## GaPt2MgBa (I-4m2)
ML-r²SCAN results
luminous transmittance of a 10 nm thick film: 38.9 %

## La5PSe10 (P2_1/m)
ML-r²SCAN+rVV10 results
Young's modulus E: 67 GPa

## BiNi9Fe2 (P4/mmm)
ML-r²SCAN results
rms Fermi velocity ⟨v_F²⟩^(1/2): 3.20 ×10⁵ m/s

## Zr3UTi6Se12S (P4/nmm)
ML-r²SCAN results
reflectance R(λ_dip): 27.2 %

## Au3Rb2FrSb2 (R-3m)
ML-r²SCAN+rVV10 results
me* along c: 0.45 m₀

## Li3ScC3O9 (Ama2)
ML-r²SCAN and HSE06 results
total infrared intensity: 13609 km/mol

## MgIn2Ge2 (P-3m1)
ML-r²SCAN results
lightness (L*): 82.3

## Mg6Si2PSe3 (C2/m)
ML-r²SCAN results
elastic constant C13: 32 GPa

## Sr2Ir3PdGa4 (P-4m2)
ML-r²SCAN results
vl: 4.08 km s⁻¹

## Al2TeSe4 (I4/m)
ML-HSE06 results
sub-bandgap reflectance: 0.224

## Pb2Te3O8 (P-1)
ML-r²SCAN results
max. polar LO freq.: 763 cm-1

## interface of Al0.875Ga0.125N with In0.1875Al0.375Ga0.4375N, coherently strained to (0001)-oriented Al0.5Ga0.5N
ML-HSE06 + spin-orbit coupling results
predicted band gap Eg of In0.1875Al0.375Ga0.4375N: 3.18 eV

## KMgCO3F (P-6m2)
ML-r²SCAN results
Ranganathan–Ostoja-Starzewski anisotropy index: 0.71

## CdBr2(0001) [4H polytype]/RbLuSe2(11-20), lattice match 2
ML-r²SCAN+rVV10 results
interface dipole Δ: 0.01 eV

## RuBi2AlLa3O6 (P2/m)
ML-r²SCAN+rVV10 results
reflectivity (550 nm): 31.7 %

## Al2SrSe4 (I422)
ML-r²SCAN+rVV10 results
me* along c: 0.36 m₀

## Zn2AuSc (F-43m)
ML-r²SCAN results
predicted band gap including spin-orbit coupling: 0.00 eV

## Ca4CO6 (R-3c), V_Ca× defect, Ca-rich
ML-r²SCAN results
unrelaxed defect formation energy: 9.5 eV

## BaCaZr2O6 (P63/mmc)
ML-r²SCAN+U shifted to the HSE06 gap results
n⊥c (λ = 589 nm): 2.01

## In9Sr5Rb3 (P6_3/mcm)
ML-r²SCAN results
ħω_p (max): 1.46 eV

## GaBa3Sb3 (Cmce), Sb_i defect, in the growth that favours it most
ML-r²SCAN+rVV10 with HSE06 band edges results
remark: further charges may be stable
E_f(q = 0, EF = E_VBM): 1.84 eV

## Y2CsBa8 (Im-3m)
ML-r²SCAN results
electronic density of states at the Fermi level N(EF): 0.98 per eV per atom

## Ba2Au4GaGe3 (P-4m2)
ML-r²SCAN results
sound velocity vT (shear mode): 1.75 km s⁻¹

## In2WO6 (Pbcn)
ML-r²SCAN+U results
TD derived from the average phonon frequency: 696 K